Learned estimates of DFT results for materials that may not exist (not calculations)

Mn4PtO7TeCl2 [#11] by ML-r2SCAN+U+rVV10 (remark: without LO-TO splitting) → top zone-centre optical mode 789 1/cm
Mn4Sr3O12 [#164] by ML-r2SCAN+U → ωp 1.24 eV
R-3m CuInO2(01-12) on I-42d AgInS2(101) by ML-r2SCAN+rVV10 (remark: this method failed a lab check) → separation work 0.87 J/m^2
1L-Bi2Se3 contacted by TaN(110) by ML-r2SCAN+rVV10 with HSE06 band edges (remark: this method failed a lab check) → Schottky barrier to the conduction band -0.52 eV
GaZn2Mn2GdCaGe3 [#44] by ML-r2SCAN meta-GGA → bulk modulus B0 73 GPa
rhombohedral Bi2Te2Se(0001) on a fcc Au(111) substrate, fit 2 by ML-r2SCAN+rVV10 (remark: this method failed a lab check) → separation work 0.79 J/m^2
Ga2HgO4 [#227] by ML-r2SCAN+rVV10 → bulk modulus B0 184 GPa
ZnSiAs2 [#122], aluminum dopant on a silicon site (AlSi) by ML-HSE06 hybrid DFT (remark: further charges may be stable) → (+/0) CTL above the VBM 0.01 eV